| Formula | Symmetry | System | Theory | Remark | Result |
|---|---|---|---|---|---|
| Cu2ZnSiTe4 | I-42m | Na on Zn's site | ML-HSE06 | further charges may be stable | transition level above valence band (0/-1) 0.02 eV |
| K2PtCl4(001) deposited on HfO2(001) (Pbca) | - | - | ML-r2SCAN+rVV10 | this method failed a lab check | work of separation 0.20 J/m² |
| monolayer BiOBr on Ta2Se | - | - | ML-r2SCAN+rVV10 with HSE06 band edges | this method failed a lab check | electron barrier -0.41 eV |
| Au4 Ga1 Rb2 Sn5 | P-6m2, #187 | - | ML-r2SCAN | - | plasma frequency 3.84 eV |
| Ag3 Al6 In4 K2 | R32, #155 | single Ag ↔ Al site swap, charge: 0 | ML-r2SCAN | - | energy to exchange two nearby atoms 0.06 eV |
| (010)-oriented Ag16 In7 Se32 Sn8 Tl1 surface | Pmmn, #59 | - | an ML model of the study of adsorption in HSE06 (starting from r2SCAN's structures) | - | adsorption energy of COOH by HSE06 -0.07 eV |
| Fe1 P4 Si6 | P1, #1 | P monovacancy | ML-DD-RSH-CAM | further charges may be stable | transition level above valence band (0/-1) 0.92 eV |
| N4 Sm3 Th1 | Pm-3m, #221 | N vacancy hopping, path: the easiest | ML-r2SCAN on a learned potential's paths | - | migration barrier 2.76 eV |
| Ba3 Cu1 O9 Sb2 | Cmc21, #36 | - | ML-r2SCAN | - | estimated band gap 0.58 eV |
| Mg0.125Cd0.125Zn0.75O/Zn0.9375Cd0.0625O interface, coherently strained to (10−10)-oriented GaN | - | - | ML-HSE06 + SOC | this method failed a lab check | electron barrier from the first layer into the second -0.01 eV |
| Cl8 H2 Rb1 V1 | P-1, #2 | - | ML-HSE06 | - | estimated band gap 1.95 eV |
| MnCu6Zn | P-6m2 | - | ML-r2SCAN | - | shear modulus 52 GPa |
| (101)-oriented Cu1 Se1 Te1 surface | Pnma, #62 | - | ML-r2SCAN+rVV10 | - | surface energy 0.37 J/m2 |
| InP3 in contact with BAs(110) | - | - | ML-r2SCAN | - | interface energy 1.12 J/m² |
| C14H13SeO5 | R-3, #148 | - | ML-r2SCAN+rVV10 | - | estimated band gap 2.47 eV |
| (100)-oriented Al3 Ga1 O10 Pb2 surface | Imm2, #44 | - | ML-r2SCAN | - | surface energy 1.12 J/m2 |
| TiW(111) [bcc (111)] deposited on cubic GaN(110) | - | - | ML-r2SCAN+rVV10 | this method failed a lab check | work of separation 3.61 J/m² |
| SrHf(BO3)2 | R-3 | (01-12) surface, from the bulk band edges | ML-HSE06 | - | ionization potential 8.68 eV |
| Pd(110) contact to 1L-SnO | - | - | ML-r2SCAN+rVV10 with HSE06 band edges | this method failed a lab check | electron barrier 2.19 eV |
| (100)-oriented B2 Ir5 Mg2 Ti1 surface | P4/mbm, #127 | - | ML-RPBE | - | adsorption energy of OOH by RPBE 2.46 eV |
| Sc4TaN5 | Immm | (123) surface | ML-r2SCAN | - | work function 2.26 eV |
| wolfram | - | isolated Zn solute atom | ML-r2SCAN | - | heat of solution from its element 1.23 eV |
| SrSn2F6 | C2/c | - | ML-HSE06 | - | electronic permittivity 2.83 |
| In0.4375Ga0.5625As/In0.375Al0.625As on GaAs(001) | - | - | ML-HSE06 + SOC | this method failed a lab check | electron barrier from the first layer into the second 0.59 eV |
| I in hcp Co at 650 K | - | - | ML-r2SCAN | - | free energy of segregation to grain boundaries -1.15 eV |
| calcium indium sulfide | R-3m, #166 | P-on-S substitution, growth conditions giving the lowest defect formation energy | ML-r2SCAN+rVV10 with HSE06 band edges | further charges may be stable | formation energy with Fermi level in mid gap 1.27 eV |
| Ho3 Sb1 Te6 | R-3m, #166 | - | ML-r2SCAN+D4 | - | formation energy -1.21 eV/atom |
| (110)-oriented Ag1 Al1 Hg2 Te4 surface | I-42m, #121 | from the bulk band edges | ML-r2SCAN+rVV10 | - | ionization potential 5.29 eV |
| Gd1 Lu1 O3 | Pnma, #62 | for T = 300 K | ML-r2SCAN | - | isotopically pure lattice thermal conductivity 2.03 W/(m K) |
| glassy B0.52Y0.21Mg0.17Ti0.1O1.465 | - | - | ML-r2SCAN+rVV10 | a learned potential made the glass | density 3.34 g/cm³ |
| (120)-oriented Ca4 Se3 Te1 surface | Pmn21, #31 | - | ML-r2SCAN | - | surface energy 0.43 J/m2 |
| (010)-oriented Ba6 Ca9 Mn3 O20 Sn2 surface | Pmn21, #31 | from the bulk band edges | ML-HSE06 | - | ionization potential 3.06 eV |